Estimates for ideal, clean interfaces

compound	functional	remark	work of interfacial separation [J m-2]
P6/mmm YSi2(11-20) on Cmc21 Rb2Se3(110)	ML-predicted r²SCAN+rVV10	this method failed a lab check: work of separation	0.59
film of I4/mmm TiGa3(101) on I4/m Nb5Te4(110)	ML-predicted r²SCAN+rVV10	-	1.4